Learned estimates of DFT results for known or invented materials (not simulated directly):

[ML-r2SCAN meta-GGA] Ge₅Pd₂Rh₂ (space group I4/m, no. 87), (2 1 0)-oriented surface: work function Φ = 4.62 eV